Surrogate-model predictions

4H-SiC, defect pair of substitutional tin on the carbon site and substitutional phosphorus on the carbon site | ML-HSE06 hybrid DFT | pair binding energy for P_C^+ + Sn_C^+ ⇌ (P_C-Sn_C)^2+ (energy cost of separating the pair): -0.42 eV
HfZrO4 (Pc), Se on O's site next to a vacancy of O, an ordered alloy | surrogate HSE06 hybrid DFT | pair binding energy for Se_O^0 + V_O^0 ⇌ (Se_O-V_O)^0 (energy cost of separating the pair): 0.59 eV
zincblende InP, defect pair of an interstitial copper atom and substitutional beryllium on the indium site | ML-predicted HSE06 hybrid DFT | pair binding energy for E_F at the VBM (energy cost of separating the pair): 0.55 eV
SnO2 (#136), migration of the gallium interstitial, rutile, q=+1 | ML-r2SCAN meta-GGA | migration barrier: 0.54 eV
InGaZnO4 (#10), defect pair of an interstitial iron atom and substitutional lithium on the gallium site, an ordered alloy | surrogate HSE06 hybrid DFT (remark: shallow levels aren't counted) | (0/+) CTL above the VBM: 1.66 eV
wurtzite GaN (P63mc), Li on Ga's site next to Ta on Ga's site | estimated HSE06 hybrid DFT (remark: shallow levels aren't counted) | (0/+) CTL above the VBM: 0.39 eV
SiO2 (#154), migration of the bismuth interstitial, α-quartz, q=+1 | surrogate r2SCAN meta-GGA | migration barrier: 0.56 eV
beta-Si3N4 (#176), defect pair of substitutional magnesium on the silicon site and substitutional arsenic on the nitrogen site | surrogate HSE06 hybrid DFT | pair binding energy for As_N^2+ + Mg_Si^0 ⇌ (As_N-Mg_Si)^2+ (energy cost of separating the pair): 4.72 eV
alpha-Al2O3 (R-3c), Mg on Al's site next to interstitial K | ML-estimated HSE06 hybrid DFT | pair binding energy for neutral pair from neutral constituents (energy cost of separating the pair): 8 eV
monoclinic ZrO2, defect pair of substitutional selenium on the oxygen site and substitutional lanthanum on the zirconium site | estimated HSE06 hybrid DFT | pair binding energy for E_F at the CBM (energy cost of separating the pair): 0.31 eV
WSe2 (P63/mmc), Ta migration by the interstitial mechanism, bulk 2H, charge +3 | surrogate HSE06 hybrid DFT | migration barrier: 1.7 eV
monoclinic HfO2 (P21/c), B on Hf's site next to interstitial Li | ML-estimated HSE06 hybrid DFT | pair binding energy for E_F at midgap (energy cost of separating the pair): 1.53 eV